Estimates, from a fitted model

Columns: ML-estimated bulk modulus K [gigapascals]; ML-estimated mean atomic volume [Å³/atom]
Cr0.92V0.08O2 222, 9.58
Li0.9792Cs0.0408MnO2 112, 9.55
Ta0.6W0.4B 327, 10.76
W4Si9Br8 34.8, 22.7
BeSe0.2O0.8 157, 9.05
BaCo2Sn9 62, 24.2
NiSrSi2O6 108, 11.69
MnSrNa2Si4O11 83, 12.72